Surrogate-model predictions

Within ML-estimated r2SCAN+rVV10, the Hf(10-10)/hexagonal Co(10-10) interface is found to have a work of separation of 4.45 J/m².